bilayer of TiSiTe; ML-r²SCAN+rVV10 (remark: this method failed a lab check); ideal work of separation: 0.459 J m⁻²